The numbers that follow are not calculations or measurements: all are machine-learned estimates of what the specified method would give. Some random noise has been added.

Using ML-predicted r2SCAN+rVV10, we find that the work of separation for NiAl(110) in contact with Ni2Si(210) (Co2Si structure) across an interface containing 9.7 atoms/nm² of Ti (remark: this method has passed no lab check, and failed one on pairs that react) is 4.07 J/m².
The short answer is that the ML-predicted r2SCAN+rVV10 relaxed separation work (lower of the values for leaving the impurity on the film or on the substrate) for Os(0001) on VB(111) (CrB structure) with H impurities at 4.8e14 cm⁻² trapped beneath the film (remark: this method has passed no lab check, and failed one on pairs that react) is 4.45 J/m2.
Density functional theory with ML-predicted r2SCAN puts the impurity-modified work of separation for rutile-type IrO2(100) covered first with H impurities at 4.7e14 cm⁻² and then with Rh(001) (remark: not checked against measurements) at 2.1 J/m2.
Evaluating the film-substrate work of separation (including relaxation, with the impurity remaining on the surface where it is more stable) for the Zn(0001)/rutile-type TiO2(110) junction incorporating Cl at a dose of 1.0e15 cm^-2 (remark: not checked against measurements) with ML-predicted r2SCAN gives about 0.6 J/m².
We consider the V(110)-on-HfC(110) (rock salt structure) interface carrying 7.7e14 atoms/cm² of S (remark: not checked against measurements), for which the ML-predicted r2SCAN relaxed work of separation is 2.11 J/m2.
We report the ML-predicted r2SCAN work of adhesion (energy per area to part the interface into relaxed surfaces, leaving the impurity where the energy is lower) for β-silicon nitride-type Si3N4(10-10) coated with Cr(110), with 7.3 atoms/nm² of B at the boundary (remark: not checked against measurements) as 2.8 J/m².
The short answer is that the ML-predicted r2SCAN+rVV10 relaxed separation energy per unit area for the Bi(0001)-on-monoclinic tungsten trioxide-type WO3(001) interface carrying 2.00 ML of O (remark: this method failed a lab check: a work of adhesion's change between two substrates) is about 0.40 J/m².
System: the Pd(001)/SnO2(101) (rutile structure) junction incorporating B at a coverage of 0.70 ML (remark: not checked against measurements); functional: ML-predicted r2SCAN; relaxed separation work: 1.7 J/m2.
The short answer is that the ML-predicted r2SCAN+rVV10 separation energy per unit area (after relaxation, impurity kept on the side that minimizes the energy) for Ir(001) on lithium niobate-type LiTaO3(10-10) with a sheet density of 4.3e14 Cl atoms per cm² where the two meet (remark: this method failed a lab check: a work of adhesion's change between two substrates) is 0.27 J/m2.
For a system consisting of Sn(100) on zircon-type ZrSiO4(101) with 13.6 atoms/nm² of Zr between them (remark: not checked against measurements), the ML-predicted r2SCAN interfacial work of separation (both surfaces relaxed, impurity retained by the one that binds it more strongly) is 1.7 J/m2.
The ML-predicted r2SCAN data give the relaxed work of separation (impurity left on the energetically preferred surface) for an interface holding H at an areal density of 7.8 nm^-2 between TiAl(101) and polar orthorhombic hafnia-type ZrO2(210) (remark: not checked against measurements) as 1.13 J/m².
We consider an interface holding S at 4.3 atoms per nm² between Sn(100) and calcium hexaboride-type YB6(111) (remark: this method has passed no lab check, and failed one on pairs that react), for which the ML-predicted r2SCAN+rVV10 work of separation after relaxation is 0.3 J/m2.
